# Approximate values from a learned model for possibly hypothetical materials

crystal; symmetry; method; static k value
AgGaZrTe4; I-4; ML-r2SCAN and r2SCAN+rVV10; 12.2
sodium tetrachloroberyllate; Pnma; ML-PBEsol+U; 5.09
barium samarium sulfide BaSm3S8; Cmce; ML-DFT-r2SCAN; 14.6
FeAlSe3; R32; ML-DFT-HSE06; 14.5
Ca4Ga6TeO16; Cc; ML-DFT-r2SCAN; 11.6
CaAlBSb2O7; P2/m; ML-DFT-r2SCAN; 10.3
BeCrTeO6; P-31c; ML-r2SCAN+U and HSE06; 15.0
Re4PS8Br2; P-1; ML-r2SCAN and r2SCAN+rVV10; 8.2
gadolinium hafnium vanadium oxide Gd2HfVO6; P1; ML-r2SCANh; 17.7
bismuth vanadate; P21/m; ML-DFT-r2SCAN; 37.2
Na2CdGeS4; I-4; ML-HSEsol; 7.5
ZnN2H4Ga; P42/mnm; ML-r2SCAN and r2SCAN+rVV10; 6.04
Ga3BP4; I-42m; ML-r2SCAN+rVV10; 11.3
gadolinium copper oxide GdCu2O4; C2/c; ML-r2SCAN and HSE06; 12.5
manganese titanium oxide MnTi2O4; I41/a; ML-r2SCAN+U and HSE06; 15.7
Rb2SeCl6; Fm-3m; ML-r2SCAN and r2SCAN+rVV10; 7.0
ScGeTaO6; P42nm; ML-DFT-r2SCAN; 24.0
cesium yttrium hafnium oxide CsYHf2O6; Fdd2; ML-DFT-r2SCAN; 13.2
calcium selenide; R3m; ML-r2SCAN and r2SCAN+rVV10; 10.6
rubidium iron sulfide RbFeS2; C2/c; ML-DFT-r2SCAN; 8.1
Cu2ZnGeTe4; I-42m; ML-DFT-r2SCAN; 16.0
BaLuInCo3O7; P1; ML-r2SCAN and r2SCAN+rVV10; 16.0
RbTlRe2O8; P-1; ML-DFT-r2SCAN; 7.9
Gd3AsO6(ZrO3); P63; ML-r2SCAN and HSE06; 16.4